Machine-learning estimates for real and hypothetical materials (not calculations)

Q: What does ML-r2SCAN give for Rh2P/Ga2AsP(001)?
A: The interface energy is 1.0 J/m².

Task: estimate the ML-r2SCAN result for WRh3/InAlAs2(110).
Answer: interface energy 0.7 J/m²

Q: What does ML-r2SCAN give for Sc5Si3/InGaAs2(110)?
A: The interface energy is -0.6 J/m².

Q: What does ML-r2SCAN give for LaZn on AlSb(001)?
A: The interface energy is -1.1 J/m².

Task: estimate the ML-r2SCAN result for VN on AlN(0001).
Answer: interface energy 1.4 J/m²

Task: estimate the ML-r2SCAN result for ScGa3/InGaP2(001).
Answer: interface energy 0.1 J/m²

Q: What does ML-r2SCAN give for NbAu2/Si(110), with C segregation?
A: The interface energy is 1.1 J/m².

Task: estimate the ML-r2SCAN result for ZrTe3 on AlN(10-10).
Answer: interface energy 1.9 J/m²

Task: estimate the ML-r2SCAN result for La3S4 on Ge(110).
Answer: interface energy 0.8 J/m²

Q: What does ML-r2SCAN give for RhGe/AlGaAs2(001)?
A: The interface energy is 1.0 J/m².

Q: What does ML-r2SCAN give for PdH on CdS(0001)?
A: The interface energy is 0.3 J/m².

Q: What does ML-r2SCAN give for LaPt5 on ZnO(000-1)?
A: The interface energy is 0.3 J/m².